| Compound | Space group | Functional | Imaginary part of the dielectric constant due to interband transitions at 3 eV |
|---|---|---|---|
| Al5PdZr | P4/mmm, No. 123 | ML-DFT (r2SCAN) | 15.8 |